AgZnGaTe3 [Cm] | ML-r2SCAN+rVV10 | vibrational free energy at 200 K: -15.0 meV per atom
monoclinic YPdSi [Cm, No. 8] | ML-r²SCAN | vibrational free energy at 200 K: 9.9 meV per atom
rhombohedral PdGe2 [R-3m, No. 166] | ML-r²SCAN | vibrational free energy at 200 K: -5.1 meV per atom
Sn3Sb3AsIrO12F4 [I-4] | ML-r2SCAN+rVV10 | vibrational free energy at 200 K: 49.8 meV per atom
BiPSe2S2 [P-1] | ML-r2SCAN+rVV10 | vibrational free energy at 200 K: 7.6 meV per atom
orthorhombic BaPbSi2O6 [Cmcm, No. 63] | ML-r²SCAN | vibrational free energy at 200 K: 63.4 meV per atom
monoclinic Sr2NdRuO6 [C2/m, No. 12] | ML-r²SCAN | vibrational free energy at 200 K: 39.7 meV per atom
Be3MoN4 [P-43m] | ML-r²SCAN | vibrational free energy at 200 K: 98.7 meV per atom
Ca3YInS6 [R-3c] | ML-r2SCAN+rVV10 | vibrational free energy at 200 K: 14.4 meV per atom
orthorhombic Sc3Ag7As4 [Cmc2_1, No. 36] | ML-r2SCAN+rVV10 | vibrational free energy at 200 K: -7.6 meV per atom
monoclinic Sr6ReIr2O12 [C2/m, No. 12] | ML-r2SCAN+U | vibrational free energy at 200 K: 40.4 meV per atom
monoclinic C4H6NiO6 [P2_1/c, No. 14] | ML-r2SCAN+U+rVV10 | vibrational free energy at 200 K: 183.2 meV per atom
monoclinic C8O [Cm, No. 8] | ML-r²SCAN | vibrational free energy at 200 K: 157.1 meV per atom
triclinic RuPtF6 [P-1, No. 2] | ML-r2SCAN+U | vibrational free energy at 200 K: 40.6 meV per atom
hexagonal Mg3Hf2S5(SH)4 [P6_3cm, No. 185] | ML-r2SCAN+rVV10 | vibrational free energy at 200 K: 69.4 meV per atom
hexagonal FrMnBr3 [P6_3/mmc, No. 194] | ML-r2SCAN+U+rVV10 | vibrational free energy at 200 K: -27.5 meV per atom